Machine-learning estimates for known or invented materials (not calculations):

Q: What does ML-r2SCAN give for a (11-20)-oriented surface of ZnCd4O5 [R3m] (from the bulk band edges)?
A: The ionisation energy is 5.71 eV.

Q: What does ML-r2SCAN give for GdScTi2O7 [C2]?
A: The E_f is -3.55 eV atom⁻¹.